Machine-learning estimates, not calculations

film of Nb3Au(100) on AgYTe2(001) / estimated r2SCAN+rVV10 (remark: this method failed a lab check: work of separation) / work per unit area to separate the interface into two free surfaces 1.8 J m⁻²
I4/mmm TaNi2(001) on P63/mmc MoS2(0001) / estimated r2SCAN+rVV10 (remark: this method failed a lab check: work of separation) / work per unit area to separate the interface into two free surfaces 1.6 J m⁻²
I-4 Zr3Te(100) on P4/mmm SrNb4O6(001) / estimated r2SCAN+rVV10 / work per unit area to separate the interface into two free surfaces 2.2 J m⁻²
film of Ti6Ge5(110) on Si(110) / estimated r2SCAN+rVV10 (remark: this method failed a lab check: work of separation) / work per unit area to separate the interface into two free surfaces 3.1 J m⁻²